Surrogate-model predictions

Formula & Symmetry & Case & Functional & Remark & Result \\
\hline
zinc-blende InP & - & Mg_In substitutional defect immediately neighbouring substitutional B on the In site & estimated HSE06 & - & association energy for B_In(0) + Mg_In(-1) → B_In–Mg_In(-1) 0.02 eV \\
wurtzite GaN & P63mc & Sr_Ga substitutional defect as a nearest neighbour of one Be atom in place of a host Ga atom & surrogate HSE06 & - & binding energy (positive if they attract) (Be_Ga(0) + Sr_Ga(+1) → Be_Ga–Sr_Ga(+1)) 1.4 eV \\
ZrO2 & P42/nmc & -4 state of vacancy-assisted Hf on Zr sites (with V_Zr), tetragonal & surrogate r2SCAN & - & kinetic barrier to long-range diffusion 3.25 eV \\
InGaZnO4 & P2/m & nearest-neighbour pair of a single Zn vacancy and Na substituting for In, an ordered alloy & ML-predicted HSE06 & shallow levels aren't counted & position of the +1/0 level above the VBM 0.5 eV \\
SiC & P63mc & substitutional Re on the C sublattice diffusing with a C vacancy [+1], 4H & surrogate HSE06 & - & long-range migration barrier 5.21 eV \\
zinc-blende AlAs & - & Fe_i-K_i pair & ML-HSE06 & - & binding energy when E_F lies at the conduction band's bottom 0.18 eV \\
tetragonal rutile SnO2 & - & Si substituting for Sn adjacent to Si on the Sn sublattice & surrogate HSE06 & - & charge-neutral pair binding energy 0.27 eV \\
HfO2 & - & As interstitial [0], polar orthorhombic & ML-predicted HSE06 & - & diffusion barrier 1 eV \\
C & Fd-3m & Nb(i)(+1), diamond-cubic & estimated r2SCAN & - & migration energy 3.19 eV \\
low quartz (SiO2) & - & complex of the P-on-Si substitution and interstitial Na at nearest-neighbour separation & ML-HSE06 & - & binding energy, neutral complex from neutral partners 3.72 eV \\
θ-Al2O3 & - & N at a site normally held by O as a nearest neighbour of the P_O substitutional defect & estimated HSE06 & shallow levels aren't counted & +2/+1 ionization level above the VBM 2.31 eV \\
hexagonal La2O3 & - & Br_O–V_O pair in the -1 charge state & ML-r2SCAN & - & migration energy 2.78 eV \\
MgO & Fm-3m & Re_Mg substitutional defect immediately neighbouring the Sc_Mg substitutional defect & ML-estimated HSE06 & - & binding energy when E_F lies at the conduction band's bottom 0.84 eV \\
quartz-type GeO2 & - & Na at a Ge site next to a P atom occupying a Ge site & surrogate HSE06 & - & binding energy (positive if they attract) (Fermi level at mid-gap) 1.96 eV \\
tungstenite (WS2) & P63/mmc & extra C atom between lattice sites next to Se on the S sublattice & ML-estimated HSE06 & - & neutral complex dissociation energy 0.16 eV \\
wurtzite AlN & - & Mo occupying one Al site immediately neighbouring the Zn_Al substitutional defect & ML-predicted HSE06 & - & energy lowering upon pairing, Mo_Al(0) + Zn_Al(-1) → Mo_Al–Zn_Al(-1) 0.14 eV \\
ZB GaAs & - & aluminum in place of one gallium atom next to a V_As vacancy & estimated HSE06 & - & binding energy of the complex formed via Al_Ga(0) + v_As(-1) → Al_Ga–v_As(-1) 0.11 eV \\
Mo & - & Sb_Mo–V_Mo pair, bcc & surrogate r2SCAN & - & long-range migration barrier 1.74 eV \\
cubic Y2O3 & Ia-3 & nearest-neighbor pair of an extra, interstitial N atom and Nb substituting for Y & ML-predicted HSE06 & shallow levels aren't counted & transition level above valence band (+3/+2) 1.77 eV \\
diamond cubic Si & Fd-3m & single Zn atom replacing Si with one Al atom in place of a host Si atom as its nearest neighbour & ML-predicted HSE06 & shallow levels aren't counted & transition level for 0/-1 relative to the VBM 0.28 eV \\
wurtzite ZnO & P63mc & C on O's site next to interstitial H & estimated HSE06 & - & binding energy (Fermi level at the conduction band's bottom) 1.47 eV \\
hafnon (HfSiO4) & - & B on Hf's site next to Hf on Si's site & ML-estimated HSE06 & shallow levels aren't counted & ε(+1/0) above the valence band maximum 0.93 eV \\
In0.5Ga0.5As, with In and Ga in alternate (001) planes (the real alloy is mostly random) & - & Mo atom at an interstitial site in charge state +3 & ML-estimated r2SCAN & - & migration barrier 1.22 eV \\
bixbyite In2O3 & Ia-3 & Al_In-Be_In complex & estimated HSE06 & - & reaction energy gain for Al_In(0) + Be_In(0) → Al_In–Be_In(0) 0.15 eV \\